# Learned estimates of DFT results for real and hypothetical materials (not calculations)

Compound & Symmetry & System & Functional & Remark & Result \\
\hline
Hf3Ge2(100) contact on VFeSb(110) & - & - & ML-r2SCAN+rVV10 with HSE06 band edges & this method failed a lab check & electron barrier 0.67 eV \\
Zr3Tc2Zn & P4/mmm & - & ML-r²SCAN & - & predicted band gap 0.00 eV \\
LaRhSn & Pnma & - & ML-r²SCAN & - & resistivity at 300 K 98 μΩ cm \\
Sr8Ca14Al7Mo2O12 & P4/mmm & - & ML-LDA & - & predicted band gap 0.00 eV \\
Sc2InO4Br & Cmcm & - & ML-r²SCAN & - & mean electron mass 0.54 electron masses \\
junction between Ga0.9375Al0.0625Sb and AlAs0.25P0.3125Sb0.4375 on a (110) GaAs substrate & - & - & ML-HSE06 + spin-orbit coupling & this method failed a lab check & hole barrier from the first layer into the second 1.10 eV \\
CoH3Pd2I3O12 & Pnma & at 300 K & ML-r2SCAN+rVV10 & - & isotopically pure lattice thermal conductivity 2.64 W/(m K) \\
MgPd2Ga (11-24) surface & P63/mmc & - & ML-BEEF-vdW, on RPBE's structures & - & adsorption energy of H by BEEF-vdW -0.18 eV \\
Y3CTe & Pm-3m & - & ML-r2SCAN+rVV10 & - & predicted band gap 0.00 eV \\
amorphous W76Nb24 oxide & - & - & ML-r²SCAN & a learned potential made the glass & static dielectric constant 13.4 \\
Ag32Hf8OSe31 & Cm & - & ML-HSEsol & - & predicted band gap 1.47 eV \\
Ra2HfTiO6 & Fm-3m & Mn-on-Hf substitution (MnHf) & ML-r2SCAN with HSE06 band edges & further charges may be stable & transition level above valence band (0/-1) 1.99 eV \\
Ta5CAs4 & Amm2 & (010) surface & ML-r²SCAN & - & work function 4.58 eV \\
melt-quenched amorphous Se62S28Sn10 & - & - & ML-r²SCAN & a learned potential made the glass & static dielectric constant 7.8 \\
AgAuZn6 & R-3 & (0001) surface & ML-r²SCAN & - & work function 4.35 eV \\
GaN & P63mc & interstitial S & an ML model of the study of a defect (r2SCAN, against HSE06's band edges) & further charges may be stable & defect's formation energy in mid-gap, under the growth that favours it 6.87 eV \\